crystal	symmetry	functional	result
SrAl6Bi6Rh4	P2/m	ML-r²SCAN+rVV10	magnetic moment 0.000 μB/atom
Cu3Ag3Sn2 intermetallic	P-6m2	ML-r²SCAN	elastic constant (C11) 144 GPa